Surrogate-model predictions

| crystal | theory | remark | result |
|---|---|---|---|
| Al (110) [Fm-3m]/CaIn2P2 (0001) [P63/mmc] stack | ML-estimated r²SCAN+rVV10 | this method failed a lab check: work of separation | work per unit area to separate the interface into two free surfaces 1.58 J m-2 |
| Hf3Al3C5 (0001) [P63/mmc]/LiH (100) [Fm-3m] stack | ML-estimated r²SCAN+rVV10 | this method failed a lab check: work of separation | work per unit area to separate the interface into two free surfaces 1.01 J m-2 |
| TiAl3 (001) [I4/mmm]/Co2MnSn (100) [Fm-3m] stack | ML-estimated r²SCAN+rVV10 | - | work per unit area to separate the interface into two free surfaces 4.59 J m-2 |
| Mg(0001) on Nb2C(01−11) (anti-CdI2 structure) | ML-estimated r²SCAN+rVV10 | this method has passed no lab check, and failed one on pairs that react | reversible work per unit area to separate the interface into two free surfaces 2.51 J m-2 |